Q: What does ML-r²SCAN give for Y2ZnAl [P4/mmm]?
A: The heat of formation is -0.43 eV atom⁻¹.

Q: What does ML-r2SCAN+rVV10 with HSE06 band edges give for a film of BaO(100) (Fm-3m) on Ge(110) (Fd-3m), fit 3?
A: The hole barrier from BaO into Ge is -2.01 eV.

Task: estimate the ML-HSE06 result for SrCd15Be8O24 [P1].
Answer: electronic contribution to the dielectric constant 3.93

Q: What does ML-HSE06 give for a substitutional Zn impurity at the Dy site in Dy2Y6Se9S3 [P-1] (remark: further charges may be stable; 4f levels left out)?
A: The (+1/0) donor level above the valence band is 0.32 eV.

Q: What does ML-r²SCAN give for YFe4P12 [P-6m2]?
A: The plasma frequency ωp is 1.52 eV.

Q: What does ML-HSE06 give for a-Ga34.5Sc8.1O44.2N13.2 (remark: a learned potential made the glass)?
A: The predicted energy gap including band tails is 3.48 eV.

Q: What does ML-r²SCAN give for CdGa2TeSe2 [C2/c]?
A: The heat of formation is -0.57 eV atom⁻¹.

Q: What does ML-r2SCAN+rVV10 give for Fm-3m NiSi2(110) on P63/mmc K3Sb(0001) (remark: this method failed a lab check)?
A: The ideal work of separation (W_sep) is 0.59 J m⁻².